Estimated by a model fitted to DFT

With estimated r2SCAN+rVV10, we obtain for a Co2B (211)/LaPt2 (111) junction a work of separation per unit area of 3.16 J/m^2.
With estimated r2SCAN+rVV10, we obtain for P213 CoSi(100) on F-43m InP(100) (remark: this method failed a lab check: work of separation) a work of separation per unit area of 2.35 J/m^2.